Estimates for ideal, clean interfaces

trigonal Ta$_2$C (10-10) grown on cubic GeTe (100) was studied in estimated r2SCAN+rVV10 (remark: this method failed a lab check: work of separation), where its W$_{sep}$ equals 3.43 J/m².
cubic HfW$_2$ (111) grown on orthorhombic NiSb$_2$ (101) was studied in estimated r2SCAN+rVV10, where its W$_{sep}$ equals 3.18 J/m².
Within estimated r2SCAN+rVV10, cubic ThTe (110) grown on trigonal TiTe$_2$ (0001) is found to have a W$_{sep}$ of 1.07 J/m².
Within estimated r2SCAN+rVV10, hexagonal NbGe$_2$ (0001) grown on cubic InP (100) (remark: this method failed a lab check: work of separation) is found to have a W$_{sep}$ of 2.06 J/m².
Within estimated r2SCAN+rVV10, orthorhombic MoGe$_2$ (001) grown on orthorhombic CaBr$_2$ (100) (remark: this method failed a lab check: work of separation) is found to have a W$_{sep}$ of 0.47 J/m².
R-3m RbHoS2(11-20) on P63/mmc InSe(0001) was studied in estimated r2SCAN+rVV10, where its W$_{sep}$ equals 0.26 J/m².
Within estimated r2SCAN+rVV10, hexagonal Mg (0001) grown on hexagonal Zn (0001) is found to have a W$_{sep}$ of 1.24 J/m².
Within estimated r2SCAN+rVV10, Cr(110) on C(0001) (graphite structure) (remark: this method failed its lab check) is found to have a W$_{sep}$ of 1.14 J/m².
cubic CsH (110) grown on cubic ScPdSb (110) was studied in estimated r2SCAN+rVV10, where its W$_{sep}$ equals 1.28 J/m².
Within estimated r2SCAN+rVV10, R-3c LaCuO3(11-20) on R-3m AgScO2(0001) (remark: this method failed a lab check: work of separation) is found to have a W$_{sep}$ of 1.35 J/m².
P4/nmm WO3(001) on Pm-3m LaAlO3(100) was studied in estimated r2SCAN+rVV10, where its W$_{sep}$ equals 1.34 J/m².
cubic K$_3$OI (110) grown on cubic BaF$_2$ (110) was studied in estimated r2SCAN+rVV10, where its W$_{sep}$ equals 0.56 J/m².
Within estimated r2SCAN+rVV10, P63/mmc Be(0001) on I4/mcm Ni2B(101) is found to have a W$_{sep}$ of 4.34 J/m².
hexagonal Ti$_2$GaN (0001) grown on HfO$_2$ (110) (Pca2$_1$) was studied in estimated r2SCAN+rVV10 (remark: this method failed a lab check: work of separation), where its W$_{sep}$ equals 2.86 J/m².
cubic YPt$_3$ (111) grown on cubic SrCl$_2$ (111) was studied in estimated r2SCAN+rVV10 (remark: this method failed a lab check: work of separation), where its W$_{sep}$ equals 0.52 J/m².
orthorhombic Ru$_2$Si (010) grown on orthorhombic NaAlF$_4$ (010) was studied in estimated r2SCAN+rVV10 (remark: this method failed a lab check: work of separation), where its W$_{sep}$ equals 0.35 J/m².
rhombohedral LiPb (10-11) grown on hexagonal Er (10-11) was studied in estimated r2SCAN+rVV10, where its W$_{sep}$ equals 2.11 J/m².
Within estimated r2SCAN+rVV10, cubic Fe (110) grown on cubic CoGa (110) is found to have a W$_{sep}$ of 4.71 J/m².
Within estimated r2SCAN+rVV10, P42/mnm TaO2(110) on P6/mmm NdGa2(10-11) is found to have a W$_{sep}$ of 1.78 J/m².
CoAl(110) on Si-ended Mo3Si(110) (A15 structure) was studied in estimated r2SCAN+rVV10 (remark: this method has passed no lab check, and failed one on pairs that react), where its W$_{sep}$ equals 3.75 J/m².
hexagonal YSF (0001) grown on trigonal SrZn$_2$P$_2$ (0001) was studied in estimated r2SCAN+rVV10, where its W$_{sep}$ equals 0.82 J/m².
Within estimated r2SCAN+rVV10, Pm-3m PaIr3(110) on Im-3m Nb(100) is found to have a W$_{sep}$ of 5.39 J/m².
Within estimated r2SCAN+rVV10, Fe(110) on YPO4(100) (zircon structure) (remark: this method failed a lab check: a work of adhesion's change between two substrates) is found to have a W$_{sep}$ of 1 J/m².
Within estimated r2SCAN+rVV10, monoclinic Ni$_3$Sn$_4$ (001) grown on tetragonal SnF$_4$ (001) (remark: this method failed a lab check: work of separation) is found to have a W$_{sep}$ of 0.48 J/m².